# A fitted model's guesses (not simulated directly)

We ran ML-r²SCAN on Y6Al6Ni28Bi2Sb3 (space group Cc, No. 9) and found that its cohesive energy including spin-orbit coupling is 4.54 eV/atom.
We ran ML-r2SCAN+rVV10 on HgGa2S2 (space group C2/m, No. 12) and found that its cohesive energy including spin-orbit coupling is 3.05 eV/atom.
When DyPdGe (space group Pmmn, No. 59) is calculated with ML-r²SCAN, the cohesive energy including spin-orbit coupling is 5.04 eV/atom.
We ran ML-r2SCAN+rVV10 on RbNaAgAs (space group P2_1/m, No. 11) and found that its cohesive energy including spin-orbit coupling is 2.53 eV/atom.